Estimates, from a fitted model

Columns: ML-estimated room-temperature thermal conductivity [W m⁻¹ K⁻¹]; ML-estimated atomic volume [Å³]; ML-estimated enthalpy of formation from the elements [eV per atom]; ML-estimated Debye temperature [kelvin]
AgBTeO is 1.7, 19.65, -0.87, 170
Mg₂Ge₀.₆₇Si₀.₃₃ is 3.9, 21.5, -0.33, 500
Ga₄HgTe₇ is 1.1, 31.0, -0.42, 190
V5P0.43Ga2.57 is 4.3, 13.92, -0.37, 420
La₀.₆₉Bi₁.₃₁S₃ is 0.71, 25.0, -1.05, 230
CuBiSe₂ (Pnma) is 0.70, 24.4, -0.30, 180
CdAsS₃ is 1.1, 22.6, -0.37, 220
KAg₅Te₃ (P4₂/mnm) is 0.21, 26.0, -0.33, 140